| Compound | Space group | Theory | Remark | Result |
|---|---|---|---|---|
| barium nickel phosphide (BaNi₅P₂) | Immm | ML-r2SCAN | - | plasma frequency 3.11 eV |
| cubic PrCd (100)/rhombohedral Ga₃PO₇ (11-20) interface, coincidence cell 2 | - | ML-r2SCAN+rVV10 with HSE06 band edges | this method failed a lab check; 4f levels left out | electron barrier 0.59 eV |
| R-3 Pd20Te7(10-11) on Fd-3m Si(111) | - | ML-r2SCAN+rVV10 with HSE06 band edges | this method failed a lab check | electron barrier 0.62 eV |
| TiB₂/GaP (001) interface | - | ML-r2SCAN | - | interface energy 1.89 J/m² |